Properties predicted by machine learning for known or invented materials.

ML-DFT-HSE06 predicts that LiEr(CN2)2 in P21/m, #11 has an electronic dielectric constant of 3.68.
ML-DFT-r2SCAN predicts that amorphous N82B13Ti5 (remark: a learned potential made the glass; the modulus is about 15% above a fully relaxed glass's) has a tensile modulus of 48.6 GPa.
ML-DFT-r2SCAN predicts that Ba3SiO5 (tribarium silicate) in P4/ncc, #130 (calculated at 300 K) has a lattice thermal conductivity κ_l in the absence of isotopic disorder of 1.25 W m-1 K-1.
ML-DFT-r2SCAN gives Zr3Be12Si4C19 in P63/mmc, #194 a formation energy from the elements of -0.18 eV per atom.